Estimates, from a fitted model

# ML-estimated bulk modulus [GPa]; ML-estimated Debye temperature θ_D [K]; ML-estimated volume per atom [Å³/atom]; ML-estimated room-temperature thermal conductivity [W/(cm K)]
Cr4K2S13, 31 280 21 0.0267
NaHgCl3, 20 149 26 0.0055
Tl1.9Au0.1O3, 140 242 14.6 0.0265
F6SbV, 13 255 14.8 0.0151
C2/c NbSe4, 25 187 25 0.0196
BO4RbSi, 73 528 12.7 0.0367
PrMn0.4Ga0.6O3, 170 441 11.9 0.0273
Fe6MnO10, 190 542 10.4 0.070
AsMnNi, 100 295 13.8 0.077
Gd2Ir5Sb3Se19, 60 212 23 0.0219
CrNdP3, 110 402 17.4 0.0355
CRu3, 310 452 11.7 0.204
Fe2O12W3 (C2/c, No. 15), 71 327 14.8 0.0376
Li2Y2MnF12, 53 383 12.0 0.0196
Tm0.24Er0.72S, 100 257 20 0.239
In1.91Zn0.09O3, 170 416 12.9 0.080
Eu2Si1.94Cl0.06O7, 130 435 13.0 0.050
H2MnS2, 21 265 16.3 0.0316
O19Ta7Y (P-6c2, No. 188), 190 341 12.3 0.0275
ErMoO4F, 90 336 14.4 0.0253
MgO6P2, 76 616 11.6 0.055
Cl22Ga3Li3RbSm3, 21 201 26 0.0074
Rb4Ta3O16, 34 220 16.9 0.0115
Al2Hg5Te8 (F-43m, No. 216), 37 143 32 0.0072
PrCoO2.94Te0.06, 160 425 11.3 0.0319
Cs0.85Rb0.15Cu5Cl11, 18 178 24 0.0094
GeIn6, 43 117 25 0.392
Ni0.969Mn0.051O2 (P-3m1, No. 164), 66 440 10.3 0.332
MgN2O4, 35 377 11.9 0.0302
Mn0.98Zr0.02AsRh (P-62m, No. 189), 120 290 15.0 0.0405
AuCu3Se2, 75 182 17.6 0.0065
Mg2O7Os2, 180 540 10.7 0.073